Surrogate-model predictions

Task: estimate the surrogate r2SCAN+rVV10 result for Ti3Al(10-10) grown on WSe2(0001) (remark: this method failed a lab check: work of separation).
Answer: work of separation W_sep 1.31 J m⁻²

Q: What does surrogate r2SCAN+rVV10 give for MgGeN2(010) grown on CdP2(100)?
A: The work of separation W_sep is 1.38 J m⁻².

Q: What does surrogate r2SCAN+rVV10 give for hexagonal MoS2(0001) grown on GaPO4(10-10)?
A: The work of separation W_sep is 0.21 J m⁻².

Q: What does surrogate r2SCAN+rVV10 give for YRh2(110) grown on Cr(110)?
A: The work of separation W_sep is 4.11 J m⁻².

Q: What does surrogate r2SCAN+rVV10 give for Fm-3m Ir2P(100) on Pm-3m Cu3Au(110)?
A: The work of separation W_sep is 3.7 J m⁻².

Q: What does surrogate r2SCAN+rVV10 give for TiB(101) grown on δ-NbN(100)?
A: The work of separation W_sep is 3.41 J m⁻².

Task: estimate the surrogate r2SCAN+rVV10 result for P213 PdGa(100) on Pm-3n V3Si(100).
Answer: work of separation W_sep 3.89 J m⁻²

Q: What does surrogate r2SCAN+rVV10 give for LiGa(100) grown on hexagonal CdSe(10-10) (remark: this method failed a lab check: work of separation)?
A: The work of separation W_sep is 0.89 J m⁻².

Q: What does surrogate r2SCAN+rVV10 give for P63/mmc MnAs(10-10) on Pbca ZnAs(010) (remark: this method failed a lab check: work of separation)?
A: The work of separation W_sep is 1.11 J m⁻².

Task: estimate the surrogate r2SCAN+rVV10 result for Fm-3m LaH2(111) on Cmcm BaZnOS(110) (remark: this method failed a lab check: work of separation).
Answer: work of separation W_sep 1.59 J m⁻²

Task: estimate the surrogate r2SCAN+rVV10 result for Ca3PN(100) grown on SiO2(001) [I-42d].
Answer: work of separation W_sep 3.19 J m⁻²

Q: What does surrogate r2SCAN+rVV10 give for Pb(111) grown on CaCl2(010) (remark: this method failed a lab check: work of separation)?
A: The work of separation W_sep is 0.21 J m⁻².

Task: estimate the surrogate r2SCAN+rVV10 result for R-3m PtTe(0001) on R-3m RbLuO2(10-14) (remark: this method failed a lab check: work of separation).
Answer: work of separation W_sep 0.53 J m⁻²

Q: What does surrogate r2SCAN+rVV10 give for Ag(100) grown on Sr3SnO(110)?
A: The work of separation W_sep is 1.1 J m⁻².

Q: What does surrogate r2SCAN+rVV10 give for Ti5Al2C3(0001) grown on SrF2(111) (remark: this method failed a lab check: work of separation)?
A: The work of separation W_sep is 0.89 J m⁻².

Q: What does surrogate r2SCAN+rVV10 give for Ti2AlN(0001) grown on SrHg(110)?
A: The work of separation W_sep is 2.34 J m⁻².

Q: What does surrogate r2SCAN+rVV10 give for HfH2(112) grown on YPtSb(110) (remark: this method failed a lab check: work of separation)?
A: The work of separation W_sep is 2.57 J m⁻².

Q: What does surrogate r2SCAN+rVV10 give for Fm-3m Ca(100) on I4/mmm OsAl2(110) (remark: this method failed a lab check: work of separation)?
A: The work of separation W_sep is 2.23 J m⁻².

Q: What does surrogate r2SCAN+rVV10 give for AgIn5Se8(001) grown on KrF2(101)?
A: The work of separation W_sep is 0.21 J m⁻².

Q: What does surrogate r2SCAN+rVV10 give for Zr(10-11) grown on ScGe(001)?
A: The work of separation W_sep is 2.71 J m⁻².

Task: estimate the surrogate r2SCAN+rVV10 result for Fm-3m Cu(110) on P6/mmm NdGa2(10-12).
Answer: work of separation W_sep 2.63 J m⁻²

Task: estimate the surrogate r2SCAN+rVV10 result for Cmcm Hf3AlN(001) on I-42d AgGaTe2(101) (remark: this method failed a lab check: work of separation).
Answer: work of separation W_sep 2.07 J m⁻²

Q: What does surrogate r2SCAN+rVV10 give for Pm-3m LaZn(100) on Pnma PtGe(001)?
A: The work of separation W_sep is 2.82 J m⁻².

Q: What does surrogate r2SCAN+rVV10 give for fcc Co(100) grown on SrMg2Bi2(10-11) (remark: this method failed a lab check: work of separation)?
A: The work of separation W_sep is 1.45 J m⁻².